Neural-network predictions for known or invented materials:

formula  method  shortest distance across [Å]
CaMoO4 (101) deposited on BeO (10-10)  ML-r²SCAN+rVV10  1.7
I4/mmm La2O2Te(103) on P41212 TeO2(100)  ML-r²SCAN+rVV10  2.2
BaMg2Bi2 (0001) deposited on BeTe (110)  ML-r²SCAN+rVV10  2.7
CaWO4 (001) deposited on Pr2O2S (01-11)  ML-r²SCAN+rVV10  2.3
TiH2 (101) deposited on LaCrO3 (001)  ML-r²SCAN+rVV10  1.9
LaN (100) deposited on TiN (100)  ML-r²SCAN+rVV10  2.1
Nb (111) deposited on CuSbS2 (100)  ML-r²SCAN+rVV10  2.4
Ti5Al2C3 (0001) deposited on Sr2Nb2O7 (010)  ML-r²SCAN+rVV10  2.0
HfN (100) deposited on NaYS2 (0001), lattice match 2  ML-r²SCAN+rVV10  2.4
ZnSe (110) deposited on PrMg (110)  ML-r²SCAN+rVV10  2.6
MgMoN2 (10-10) deposited on BaS3 (100)  ML-r²SCAN+rVV10  2.3
CuSbS2 (001) deposited on Si (100)  ML-r²SCAN+rVV10  2.2
I41/a CaWO4(101) on Immm K2PtS2(011)  ML-r²SCAN+rVV10  2.5
FeAl6 (100) deposited on TiO2 (112) (I41/amd)  ML-r²SCAN+rVV10  1.8
Cmcm Fe3Al2Si4(010) on Im-3m W(110)  ML-r²SCAN+rVV10  2.4
Ag (111) deposited on MgTe2 (110)  ML-r²SCAN+rVV10  2.7
CdBr2 (0001) [4H polytype] deposited on Rh (100)  ML-r²SCAN+rVV10  2.6
Im-3m Na(110) on C2/m NbAs2(001), fit 4  ML-r²SCAN+rVV10  2.9
P42/mnm ZnF2(101) on P-4m2 HgCdTe2(100) [zincblende (110)]  ML-r²SCAN+rVV10  2.3
Cu2CdSiTe4 (001) deposited on SrS (100)  ML-r²SCAN+rVV10  2.3
TaN (10-10) (P-6m2) deposited on CaGeN2 (001)  ML-r²SCAN+rVV10  1.9
C2/c Cu6Sn5(001) on Fm-3m Pd(111), fit 2  ML-r²SCAN+rVV10  2.5
Ca3BiN (100) deposited on SrZn2P2 (10-11), lattice match 2  ML-r²SCAN+rVV10  2.0
MgAs4 (101) deposited on GeSb2Te4 (0001)  ML-r²SCAN+rVV10  2.7
C2/m TaSb2(20-1) on Pm-3m FeCo(110)  ML-r²SCAN+rVV10  2.5
ZnTe (110) deposited on α-W (110)  ML-r²SCAN+rVV10  2.6
PdCoO2 (01-12) deposited on Ba2ZrO4 (001), lattice match 2  ML-r²SCAN+rVV10  2.1
SiGe (110) deposited on Ba2PdF6 (100)  ML-r²SCAN+rVV10  1.7
AlP (110) deposited on Ba2SnO4 (001)  ML-r²SCAN+rVV10  1.7
Fm-3m BaSe(100) on R3m InSe(0001)  ML-r²SCAN+rVV10  3.6
InGaP2 (112) [zincblende (110)] deposited on cubic ZrO2 (110), lattice match 2  ML-r²SCAN+rVV10  1.9
Pd2Si (0001) deposited on hexagonal BN (0001)  ML-r²SCAN+rVV10  2.8